{"formula": "B2H8Sr", "sg": "Pbcn", "xc": "ML-r2SCAN meta-GGA", "remark": "without LO-TO splitting", "top zone-centre optical mode [cm-1]": 2571}
{"formula": "AgAs2KSe6Zn2", "sg": "I222", "xc": "ML-r2SCAN meta-GGA", "remark": "without LO-TO splitting", "top zone-centre optical mode [cm-1]": 273}
{"formula": "CH6ClNO", "sg": "Pbcm", "xc": "ML-r2SCAN meta-GGA", "remark": "without LO-TO splitting", "top zone-centre optical mode [cm-1]": 3680}
{"formula": "O4UY", "sg": "R-3m", "xc": "ML-r2SCAN+U", "remark": "without LO-TO splitting", "top zone-centre optical mode [cm-1]": 623}
{"formula": "F4MgZn", "sg": "Cmc21", "xc": "ML-r2SCAN+rVV10", "remark": "without LO-TO splitting", "top zone-centre optical mode [cm-1]": 551}
{"formula": "Li3O5RbY2", "sg": "Cmcm", "xc": "ML-HSE06 hybrid DFT", "remark": "without LO-TO splitting", "top zone-centre optical mode [cm-1]": 683}
{"formula": "B2FeGeO6", "sg": "P-1", "xc": "ML-r2SCAN+U", "remark": "without LO-TO splitting", "top zone-centre optical mode [cm-1]": 1270}
{"formula": "BaSrTi2O6", "sg": "Amm2", "xc": "ML-HSE06 hybrid DFT", "remark": "without LO-TO splitting", "top zone-centre optical mode [cm-1]": 767}
{"formula": "AuRh2Sc", "sg": "Fm-3m", "xc": "ML-r2SCAN meta-GGA", "remark": "without LO-TO splitting", "top zone-centre optical mode [cm-1]": 228}
{"formula": "F11GaTa2", "sg": "Ibam", "xc": "ML-r2SCAN meta-GGA", "remark": "without LO-TO splitting", "top zone-centre optical mode [cm-1]": 721}
{"formula": "FK2O3Ta", "sg": "I4mm", "xc": "ML-r2SCAN meta-GGA", "remark": "without LO-TO splitting", "top zone-centre optical mode [cm-1]": 721}
{"formula": "C10H15Cl2CrO", "sg": "P-1", "xc": "ML-r2SCAN meta-GGA", "remark": "without LO-TO splitting", "top zone-centre optical mode [cm-1]": 3132}